ML estimates for real and hypothetical materials (not simulated directly).

Mg1 Se1 in P6_3mc, Zn_Mg center; ML-HSE06 (remark: further charges may be stable); (+/0) defect level above the top of the valence band 0.0 eV
ZnTiO3 in R-3, Al on Zn's site; ML-HSE06 (remark: further charges may be stable); (+/0) defect level above the top of the valence band 4.0 eV
Mg1 O3 Si1 in C2/c, Co_Mg center; ML-r2SCAN with HSE06 band edges (remark: further charges may be stable); (+/0) defect level above the top of the valence band 1.8 eV
Zn4B6O12S in I-43m, Si on B's site; ML-HSE06 (remark: further charges may be stable); (+/0) defect level above the top of the valence band 5.9 eV
Ge2SiO6 in C2/c, La on Ge's site; ML-DD-RSH-CAM (remark: further charges may be stable); (+/0) defect level above the top of the valence band 3.1 eV
Ag2 S2 Se1 Sn1 in Cc, Sn_Ag center; ML-HSE06 (remark: further charges may be stable); (+/0) defect level above the top of the valence band 1.0 eV
Tl2Rh2US6 in R-3m, U on Tl's site; ML-DD-RSH-CAM (remark: further charges may be stable); (+/0) defect level above the top of the valence band 1.4 eV
Hg1 O6 Sb1 Sr2 in C2/m, V_Sb center; ML-HSE06 (remark: further charges may be stable); (+/0) defect level above the top of the valence band 0.9 eV
Ca1 K1 O4 V1 in Cmcm, v_Ca center; ML-DD-RSH-CAM (remark: further charges may be stable); (+/0) defect level above the top of the valence band 1.9 eV
Bi1 Mg1 Sb1 Sr2 in Cmc2_1, Al_Mg center; ML-r2SCAN+rVV10 with HSE06 band edges (remark: further charges may be stable); (+/0) defect level above the top of the valence band 1.2 eV
F6 Pd1 Zn1 in R-3, Cr_Zn center; ML-DD-RSH-CAM (remark: further charges may be stable); (+/0) defect level above the top of the valence band 3.7 eV
NaDySe2 in R-3m, Mg on Na's site; ML-r2SCAN+rVV10 with HSE06 band edges (remark: further charges may be stable; 4f levels left out); (+/0) defect level above the top of the valence band 2.6 eV
Al14 Ca11 O32 in C2, La_Ca center; ML-r2SCAN with HSE06 band edges (remark: further charges may be stable); (+/0) defect level above the top of the valence band 4.8 eV
Ga1 O4 V1 in I4_1/a, Li_i center; ML-HSE06 (remark: further charges may be stable); (+/0) defect level above the top of the valence band 2.7 eV
SrTe in Fm-3m, Sb on Te's site; ML-DD-RSH-CAM (remark: further charges may be stable); (+/0) defect level above the top of the valence band 0.4 eV
La3 O6 Y1 in R-3, Br_O center; ML-r2SCAN with HSE06 band edges (remark: further charges may be stable); (+/0) defect level above the top of the valence band 4.8 eV
Mg1 O10 P2 Ti2 in P2_1/c, Cu_Mg center; ML-r2SCAN with HSE06 band edges (remark: further charges may be stable); (+/0) defect level above the top of the valence band 1.3 eV
Hf2 N2 O1 in I4/mmm, F_O center; ML-r2SCAN with HSE06 band edges (remark: further charges may be stable); (+/0) defect level above the top of the valence band 3.0 eV
quartz-type AlAsO4, N_O center; ML-HSE06 (remark: further charges may be stable); (+/0) defect level above the top of the valence band 1.4 eV
ordered ZnS0.5Se0.5 in P-4m2, Se_Zn center; ML-r2SCAN+rVV10 with HSE06 band edges (remark: further charges may be stable); (+/0) defect level above the top of the valence band 0.6 eV
ordered Mg0.2Cd0.8Se in R3m, Se_Cd center; ML-r2SCAN+rVV10 with HSE06 band edges (remark: further charges may be stable); (+/0) defect level above the top of the valence band 0.5 eV
cubic Mg3P2, O_P center; ML-HSE06 (remark: further charges may be stable); (+/0) defect level above the top of the valence band 2.0 eV
Ca2 Cd1 O3 in Cmc2_1, La_Ca center; ML-DD-RSH-CAM (remark: further charges may be stable); (+/0) defect level above the top of the valence band 4.8 eV
Ac3 As2 La2 Li9 P6 in P-3m1, V_P center; ML-r2SCAN with HSE06 band edges (remark: further charges may be stable); (+/0) defect level above the top of the valence band 1.0 eV
As2 Ba2 Mg1 in Cmc2_1, Ni_Mg center; ML-r2SCAN+rVV10 with HSE06 band edges (remark: further charges may be stable); (+/0) defect level above the top of the valence band 0.1 eV
Pt2 Si1 Sn1 Ti2 in Pm, As_Si center; ML-HSE06 (remark: further charges may be stable); (+/0) defect level above the top of the valence band 1.3 eV
F3 Y1 in P6_3/m, Ni_Y center; ML-HSE06 (remark: further charges may be stable); (+/0) defect level above the top of the valence band 1.5 eV
Cd1 Cs1 Ho1 Te3 in Cmcm, Zr_Ho center; ML-HSE06 (remark: further charges may be stable; 4f levels left out); (+/0) defect level above the top of the valence band 1.1 eV
Pd3 Rb2 Se4 in Fddd, Br_Se center; ML-r2SCAN+rVV10 with HSE06 band edges (remark: further charges may be stable); (+/0) defect level above the top of the valence band 1.0 eV
Se2 W1 in P6_3/mmc, F_Se center; ML-HSE06 (remark: further charges may be stable); (+/0) defect level above the top of the valence band 0.7 eV
Be1 Ca2 Se4 Sn1 in I-4, Be_Ca center; ML-r2SCAN with HSE06 band edges (remark: further charges may be stable); (+/0) defect level above the top of the valence band 0.0 eV
Cr1 Cu1 S4 Zr1 in P4_122, Cr_i center; ML-r2SCAN with HSE06 band edges (remark: further charges may be stable); (+/0) defect level above the top of the valence band 1.1 eV